Machine-learning estimates, not calculations

Crystal & Space group & System & Theory & Remark & Result \\
\hline
4H-SiC & - & Cr interstitial beside F substituting for C & estimated HSE06 & - & fixed-charge binding energy for F_C(+1) + Cr_i(+1) → F_C–Cr_i(+2) 0.87 eV \\
HfO2 & Pca21 & Br_O-Nb_Hf complex & ML-HSE06 & shallow levels aren't counted & charge transition level (0/-2) below the conduction band minimum 0.89 eV \\